Surrogate-model predictions

HfO2 in Pca21, As migration by the interstitial mechanism, polar orthorhombic, charge +3 by estimated HSE06 -> migration barrier 2.17 eV
ZnS in F-43m, interstitial Si atoms carrying total charge +2, zinc-blende by surrogate r2SCAN -> energy barrier for diffusion (excluding formation) 0.89 eV
bulk 2H-WSe2, +1 state of Cr interstitial by estimated r2SCAN -> migration barrier 0.75 eV
Co, vacancy-mediated Ni_Co (V_Co partner), hcp by ML-estimated r2SCAN -> migration energy 0.82 eV
GaP in F-43m, La hopping via vacancies, zinc-blende, on Ga's site, paired with a vacancy of Ga, charge -3 by ML-predicted HSE06 -> migration barrier 2.51 eV
Y2O3 in Ia-3, +4 state of diffusing Hf interstitials, bixbyite by ML-r2SCAN -> hopping barrier for long-range diffusion 2.05 eV
Ga2O3, -1 state of Ta_Ga–V_Ga pair, β-phase by surrogate r2SCAN -> rate-limiting migration barrier 2.69 eV
TiO2 in I41/amd, vacancy-mediated Y_Ti (V_Ti partner) in the -5 charge state, anatase by surrogate r2SCAN -> migration barrier 2.41 eV
litharge-type SnO, diffusing S interstitials with charge -2 by estimated HSE06 -> migration barrier 0.44 eV
SiC in P63mc, migration of interstitial Re, 4H, charge +2 by ML-estimated r2SCAN -> migration barrier 2.59 eV
GaSb in F-43m, Be migration by the interstitial mechanism, zinc-blende, charge +2 by estimated HSE06 -> long-range migration barrier 0.53 eV
Al2O3, Co_int(0), corundum by estimated HSE06 -> kinetic barrier to long-range diffusion 1.66 eV
monoclinic ZrO2, I_O–V_O complex in the +3 charge state by estimated HSE06 -> migration enthalpy 2.46 eV
SiGe, diffusing Mg interstitials carrying total charge 0, ordered zinc-blende by ML-predicted r2SCAN -> diffusion barrier 1.29 eV
Cu2O in Pn-3m, Sn migration by the interstitial mechanism, cuprite, charge +4 by ML-predicted r2SCAN -> migration energy 1.06 eV
AlAs in F-43m, migration of interstitial Ru, zinc-blende, charge +1 by ML-predicted HSE06 -> energy barrier for diffusion (excluding formation) 0.93 eV